Output of a DFT surrogate for known or invented materials (not calculations)

ML-r²SCAN and HSE06 run on SrMnPCl (P4/nmm, tetragonal) finished: high-frequency relative permittivity = 5.7